single-layer phosphorene contacted by Y(10-10); ML-r²SCAN+rVV10 with HSE06 band edges (remark: this method failed a lab check); electron barrier 0.88 eV
WSi on an amorphous Al2O3 substrate; ML-r²SCAN (remark: a learned potential made the glass); unrelaxed work of separation 1.21 J/m²
GdZnAsO (P4/nmm), (101) surface plane, from the bulk band edges; ML-HSE; ionization potential 4.00 eV
calcium yttrium magnesium oxide Ca3Y4MgO10 (P6_3mc); ML-r²SCAN+rVV10; formation energy -3.55 eV/atom
Sr2Cu6P5 (I4/mmm); ML-r²SCAN; resistivity at 300 K 38.0 μΩ cm
ordered Mg0.25Cd0.5Zn0.25Te (I-42m); ML-r²SCAN+rVV10, quasi-harmonic to first order; mean linear thermal expansion at 300 K by r2SCAN 5.8 10⁻⁶/K
NaY2Ti2O5F2 (Immm); ML-r²SCAN; bulk modulus 132 GPa
sodium protactinium phosphide NaPaP2 (R-3m), V_Pa migration, ion charge: 1, path: the easiest; ML-HSE06 on a learned potential's paths; migration barrier 1.97 eV